Surrogate-model predictions (not calculations)

| formula | symmetry | theory | result |
|---|---|---|---|
| RuO2 (110) contact to 1L-MoSe2 | - | ML-r2SCAN+rVV10 | unrelaxed work of separation 0.4 J/m² |
| KMg3GeAs | P4/nmm | ML-G0W0 with spin-orbit coupling | estimated band gap 1.2 eV |